According to ML-r2SCAN+rVV10 with HSE06 band edges, the TaO₂(100)/BaF₂(111) interface, coincidence cell 2 (remark: this method failed a lab check) has a Schottky barrier height for electrons of 2.11 eV.
According to ML-r2SCAN+rVV10 with HSE06 band edges, the NbIr₃(100)/TiNiSn(110) interface, coincidence cell 2 (remark: this method failed a lab check) has a Schottky barrier height for electrons of 0.16 eV.
At the ML-r2SCAN+rVV10 with HSE06 band edges level, the LuMg(100)/GeSb₂Te₄(0001) interface (remark: this method failed a lab check) shows a Schottky barrier height for electrons of 0.05 eV.
According to ML-r2SCAN+rVV10 with HSE06 band edges, the Hf₂Si(001)/triclinic HfZrO₄(101) [baddeleyite (-101)] interface (remark: this method failed a lab check) has a Schottky barrier height for electrons of 0.88 eV.
According to ML-r2SCAN+rVV10 with HSE06 band edges, the Ta₅B₆(010)/Ba₄Sb₂O(001) interface (remark: this method failed a lab check) has a Schottky barrier height for electrons of 0.12 eV.
According to ML-r2SCAN+rVV10 with HSE06 band edges, the Ti(101̄0)/CaP(101̄0) interface (remark: this method failed a lab check) has a Schottky barrier height for electrons of 0.18 eV.
According to ML-r2SCAN+rVV10 with HSE06 band edges, the TaMoN(001)/ZnSe(100) interface (remark: this method failed a lab check) has a Schottky barrier height for electrons of 0.41 eV.
At the ML-r2SCAN+rVV10 with HSE06 band edges level, the PtIn₂(111)/Ga₂AsP(100) [zincblende (110)] interface (remark: this method failed a lab check) shows a Schottky barrier height for electrons of 1.29 eV.
At the ML-r2SCAN+rVV10 with HSE06 band edges level, Fm-3m Cu(110) on P4mm BaTiO3(110) (remark: this method failed a lab check) shows a Schottky barrier height for electrons of 0.04 eV.
According to ML-r2SCAN+rVV10 with HSE06 band edges, the CuTe(001)/Ca₃SiO(100) interface (remark: this method failed a lab check) has a Schottky barrier height for electrons of 0.85 eV.
At the ML-r2SCAN+rVV10 with HSE06 band edges level, P21/c MoO2(10-1) on R-3c GaF3(01-12) (remark: this method failed a lab check) shows a Schottky barrier height for electrons of 1.85 eV.
According to ML-r2SCAN+rVV10 with HSE06 band edges, the HfRu(100)/Ca₃VN₃(100) interface (remark: this method failed a lab check) has a Schottky barrier height for electrons of 0.89 eV.